Approximate values: calculated results with some random noise added.

The conduction offset (film less substrate) for the orthorhombic YCuS₂(001)/trigonal Te(101̄0) interface, according to approximate r2SCAN+rVV10 with HSE06 band edges, is about 1.3 eV.
The approximate r2SCAN+rVV10 with HSE06 band edges result for the conduction offset (film less substrate) of the rhombohedral RbDyO₂(0001)/hexagonal AgCoO₂(0001) interface (remark: 4f levels left out) is about 0.65 eV.
Approximate r2SCAN+rVV10 with HSE06 band edges conduction offset (film less substrate) for I41/a SrAu2O4(112) on C2/c Y2SiO5(20-1): about -3.1 eV.
Based on approximate r2SCAN+rVV10 with HSE06 band edges, the conduction offset (film less substrate) for the monoclinic Ba₂Bi₂O₅(011)/cubic ScN(100) interface is estimated at about 0.2 eV.
Modelling the HfO₂(001) (Pbca)/cubic C(100) interface with approximate r2SCAN+rVV10 with HSE06 band edges, one finds that the conduction offset (film less substrate) is about -2.66 eV.
The approximate r2SCAN+rVV10 with HSE06 band edges value of the conduction offset (film less substrate) for the rhombohedral CaPdF₆(011̄2)/ferroelectric orthorhombic ZrO₂(210) interface is -3.26 eV.
The predicted conduction offset (film less substrate) for the trigonal Ge₂Sb₂Te₅(0001)/fluorite CaF₂(111) interface, using approximate r2SCAN+rVV10 with HSE06 band edges, is -4.2 eV.
For the conduction offset (film less substrate) for C2/m In2Ge2O7(010) on P-3m1 SrMg2As2(0001), the approximate r2SCAN+rVV10 with HSE06 band edges value is -1.01 eV.
The short answer is that the approximate r2SCAN+rVV10 with HSE06 band edges conduction offset (film less substrate) for the cubic NaBr(110)/tetragonal K₂PdCl₄(201) interface is 1.82 eV.
We consider the trigonal BaMg₂P₂(0001)/paraelectric BaAl₂O₄(0001) interface, for which the approximate r2SCAN+rVV10 with HSE06 band edges conduction offset (film less substrate) is about -0.18 eV.
This section concerns Pnma MoO3(100) on P-3m1 SrMg2N2(0001), whose conduction offset (film less substrate) in approximate r2SCAN+rVV10 with HSE06 band edges is about -1.85 eV.
If you need the conduction offset (film less substrate) for the hexagonal MnTe(0001)/cubic Mg₂Sn(111) interface, approximate r2SCAN+rVV10 with HSE06 band edges gives 0.36 eV.
For the cubic GaN(110)/orthorhombic Rb₂P₃(001) interface, the approximate r2SCAN+rVV10 with HSE06 band edges conduction offset (film less substrate) is -1.17 eV.
